Surrogate-model predictions

Formula  System  Method  Binding energy evaluated at the valence band's top [eV]
wurtzite GaN  As in place of one Ga atom next to a Cu atom occupying a Ga site  ML-estimated HSE06  0.48